bismuth(III) phosphate (BiPO4) (No. 88), F_O, in the growth limit that most favours this defect by ML-r²SCAN with HSE06 band edges (remark: further charges may be stable) => formation energy for E_F in the middle of the band gap 0.19 eV
ThZrI8 (P2/c) by ML-DFT (r2SCAN) => K_0 8.1 GPa
amorphous Al38Fe46Cu16 by ML-DFT (r2SCAN) (remark: a learned potential made the glass) => E_form -0.04 eV per atom
amorphous arsenic-selenium-sulfur (23 at.% As, 51 at.% Se and 26 at.% S) by ML-DFT (r2SCAN) (remark: a learned potential made the glass) => static k value 8.6
Mn4NbGa3 (P4/mmm), (110) surface by ML-DFT (r2SCAN) => surface energy σ 1.46 J m-2
amorphous B41Hf39Si20 oxide by ML-r²SCAN+rVV10 (remark: a learned potential made the glass) => E_form -3.08 eV per atom
K2As (No. 166) by ML-r²SCAN+rVV10 => hole mass 3.13 m0
ZnCs2F4 (No. 62) by ML-DFT (r2SCAN) => G 9.8 GPa
iridium(III) selenide (Ir2Se3) (No. 60), (111) surface plane, from the bulk band edges by ML-DFT (r2SCAN) => E_vac − E_VBM 5.14 eV
amorphous Si23Al8.8La3.5O64.6 by an ML model of a learned potential => ρ_mass 2.75 g/cm^3
Mg3PdGa (Pm), (011) surface by ML-DFT (r2SCAN) => work function 3.68 eV
CrNp2BaS6 (No. 121) by ML-r²SCAN+rVV10, from the Fermi surface => average Drude plasma frequency 0.77 eV